Surrogate-model predictions

formula, functional, remark, result
tetragonal MoO2(100)/Sr2Ta2O7(010) junction, estimated r²SCAN+rVV10, this method failed a lab check: work of separation, separation work 0.53 J/m2
TbMg(111)/NbTe2(20-1) junction, estimated r²SCAN+rVV10, -, separation work 1.94 J/m2
NbRh3(110)/Sb2S3(101) junction, estimated r²SCAN+rVV10, this method failed a lab check: work of separation, separation work 2.59 J/m2
I4/mcm BaTe2(101) on R-3m BaTiF6(11-20), estimated r²SCAN+rVV10, -, separation work 0.48 J/m2
Cd(0001) on SiO2(0001) (quartz structure), estimated r²SCAN+rVV10, this method failed a lab check: a work of adhesion's change between two substrates, ideal work of separation (W_sep) 0.23 J/m2
C2/c NdNbO4(010) on I4/mmm Ba2ZnN2(101), estimated r²SCAN+rVV10, -, separation work 0.63 J/m2
I-42d CuAlTe2(001) on I41/amd TiO2(112), estimated r²SCAN+rVV10, -, separation work 0.25 J/m2
Cmcm HfSi2(010) on Fm-3m LuS(100), estimated r²SCAN+rVV10, -, separation work 3.16 J/m2
Cu(111)/Pd4Se(001) junction, estimated r²SCAN+rVV10, -, separation work 3.27 J/m2
BaMoO3(100)/TaIr3(111) junction, estimated r²SCAN+rVV10, -, separation work 2.79 J/m2
Y4C5(100)/Ir3Si(110) junction, estimated r²SCAN+rVV10, -, separation work 3.2 J/m2
TmTl(110)/Sr3BiN(110) junction, estimated r²SCAN+rVV10, this method failed a lab check: work of separation, separation work 1.13 J/m2
Fm-3m Cu(111) on P63/mmc Tl(10-10), estimated r²SCAN+rVV10, -, separation work 1.74 J/m2
ZrMo2(110)/ScNiSb(110) junction, estimated r²SCAN+rVV10, this method failed a lab check: work of separation, separation work 3.02 J/m2
PdGe(011)/ErMg(100) junction, estimated r²SCAN+rVV10, -, separation work 3.25 J/m2
MoP(10-10)/WS2(0001) junction, estimated r²SCAN+rVV10, this method failed a lab check: work of separation, separation work 0.32 J/m2